Neural-network predictions for real and hypothetical materials (not first-principles results)

Calculations on Hf2ZrTa5N5 [P-3c1] with ML-DFT-r2SCAN yield a heat of formation of -1.3 eV per atom.

With ML-DFT-r2SCAN, we obtain for NaZnB5PbO10 [P2_13] a heat of formation of -2.3 eV per atom.

Calculations on Sr4LaBi3O12 [P-62m] with ML-DFT-r2SCAN yield a heat of formation of -2.2 eV per atom.

Calculations on Na4ReN3 [Cc] with ML-DFT-r2SCAN yield a heat of formation of -0.4 eV per atom.